Machine-learning estimates, not calculations

Calculations on a BiOCl(001)/PbTi3O7(001) junction with estimated r2SCAN+rVV10 yield a work of separation of 0.3 J/m².
Calculations on NiAl(110) on V2C(110) (ζ-Fe2N structure) with estimated r2SCAN+rVV10 (remark: this method has passed no lab check, and failed one on pairs that react) yield a work of separation of 3.6 J/m².
Calculations on a FeB(110)/Cr2AlC(10-10) junction with estimated r2SCAN+rVV10 yield a work of separation of 2.5 J/m².
With estimated r2SCAN+rVV10, we obtain for Fm-3m LuS(100) on I4/mmm MoSi2(001) a work of separation of 2 J/m².
With estimated r2SCAN+rVV10, we obtain for R-3 ZnTiO3(0001) on F-43m ZnTe(111)B a work of separation of 1 J/m².
Calculations on a BaNbO3(110)/ZnGa2Te4(100) junction with estimated r2SCAN+rVV10 (remark: this method failed a lab check: work of separation) yield a work of separation of 0.9 J/m².
With estimated r2SCAN+rVV10, we obtain for I4/mmm Ba2ZnN2(110) on P63/mmc MgMoN2(10-10) a work of separation of 1.6 J/m².
With estimated r2SCAN+rVV10, we obtain for a TiSi2(010) [Cmcm]/PdGa(110) junction a work of separation of 2.9 J/m².
Calculations on a Sn(101)/BP(110) junction with estimated r2SCAN+rVV10 (remark: this method failed a lab check: work of separation) yield a work of separation of 1.4 J/m².
Calculations on an Y5Si3(0001)/La2O2Se(0001) junction with estimated r2SCAN+rVV10 (remark: this method failed a lab check: work of separation) yield a work of separation of 1.4 J/m².
With estimated r2SCAN+rVV10, we obtain for a NiSi(001)/CaIn2P2(0001) junction (remark: this method failed a lab check: work of separation) a work of separation of 2 J/m².
Calculations on I4/mcm TiSb2(101) on I41/amd WB(001) with estimated r2SCAN+rVV10 yield a work of separation of 2.4 J/m².